Surrogate-model predictions (not first-principles results):

Formula & Theory & Remark & Result \\
\hline
La0.5Bi0.5InO3/K0.5Ag0.5Nb0.75Sb0.25O3 heterojunction, pseudomorphic on Ba0.5Sr0.5TiO3(001) & an ML model of a dielectric-dependent hybrid + SOC & this method failed a lab check & CBO (K0.5Ag0.5Nb0.75Sb0.25O3 relative to La0.5Bi0.5InO3) -1.74 eV \\
CaZrO3/PbZrO3 heterojunction, pseudomorphic on SrTiO3(001) & an ML model of a dielectric-dependent hybrid + SOC & this method failed a lab check & CBO (PbZrO3 relative to CaZrO3) -1.74 eV \\
β-AlGaO3/β-Ga2O3 heterojunction, pseudomorphic on β-Al0.5Ga1.5O3(001) & an ML model of a dielectric-dependent hybrid + SOC & this method failed a lab check & CBO (β-Ga2O3 relative to β-AlGaO3) -0.95 eV \\
SrZr0.5Sn0.5O3/KNbO3 heterojunction, pseudomorphic on SrSnO3(001) & an ML model of a dielectric-dependent hybrid + SOC & this method failed a lab check & CBO (KNbO3 relative to SrZr0.5Sn0.5O3) -3.20 eV \\